Q: What does ML-HSE06 hybrid DFT give for trigonal BTe (space group P-3m1)?
A: The predicted energy band gap is 1.86 eV.

Task: estimate the ML model of a dielectric-dependent hybrid + SOC result for the Pb0.5Ca0.5TiO3/BaTiO3 heterojunction on a (001) Sr0.5Ca0.5GeO3 substrate (remark: this method failed a lab check).
Answer: CBO (BaTiO3 − Ca0.5Pb0.5TiO3) -0.21 eV